Estimated by a model fitted to DFT

crystal, system, method, remark, transition level above valence band (+2/+1) [eV]
monoclinic gallia, vanadium interstitial paired with the Na interstitial, ML-predicted hybrid DFT (HSE06), shallow levels aren't counted, 3.58